Surrogate-model predictions

Within ML-estimated HSE06, As on O's site next to Cl on O's site in monoclinic ZrO2 [P21/c] (remark: shallow levels aren't counted) is found to have a (+2/0) level measured from the valence band maximum of 2.42 eV.

The first-neighbour pair formed by the Li interstitial and the O vacancy in cassiterite (SnO2) was studied in surrogate HSE06 (remark: shallow levels aren't counted), where its (+3/+1) level measured from the valence band maximum equals 1.97 eV.